Neural-network predictions for known or invented materials

La3AsAu (C2/m) by ML-r2SCAN meta-GGA => atomization energy per atom 4.67 eV per atom
rubidium sodium scandium fluoride RbNaScF5 (C2/c) by ML-r2SCAN meta-GGA => atomization energy per atom 4.94 eV per atom
Sc3RhPtIn3Ge (P-6) by ML-r2SCAN meta-GGA => atomization energy per atom 4.63 eV per atom
iron indium hafnium selenide FeInHfSe3 (Amm2) by ML-r2SCAN meta-GGA => atomization energy per atom 4.37 eV per atom
sodium yttrium indium sulfide NaY2InS4 (R-3m) by ML-r2SCAN meta-GGA => atomization energy per atom 4.78 eV per atom
V-Nb-Mn compound VNb14Mn (Cmmm) by ML-r2SCAN meta-GGA => atomization energy per atom 6.10 eV per atom
Ba-Zn-Ir-Ag compound Ba2ZnIrAg6 (Cc) by ML-r2SCAN meta-GGA => atomization energy per atom 3.08 eV per atom
zinc niobium selenide Zn2Nb2Se5 (P1) by ML-r2SCAN+rVV10 => atomization energy per atom 4.24 eV per atom
Cs12Rb2SiSn3I24 (P-1) by ML-r2SCAN meta-GGA => atomization energy per atom 2.67 eV per atom
Rh-Al-Ir compound RhAl4Ir (I41/amd) by ML-r2SCAN meta-GGA => atomization energy per atom 5.28 eV per atom
Mg-In-Ga compound Mg8InGa5 (I-4) by ML-r2SCAN meta-GGA => atomization energy per atom 2.22 eV per atom
holmium tantalum silver oxide HoTa4AgO12 (P21) by ML-r2SCAN meta-GGA => atomization energy per atom 7.07 eV per atom
cesium rhenium iodide CsReI6 (R-3) by ML-r2SCAN+rVV10 => atomization energy per atom 2.66 eV per atom
cesium strontium palladium selenide Cs5SrPd9Se12 (Fmm2) by ML-r2SCAN meta-GGA => atomization energy per atom 3.53 eV per atom
V5MnP2F (I4/mcm) by ML-r2SCAN meta-GGA => atomization energy per atom 4.77 eV per atom
La6ZnFe3Ni2C3 (P-62m) by ML-r2SCAN meta-GGA => atomization energy per atom 4.88 eV per atom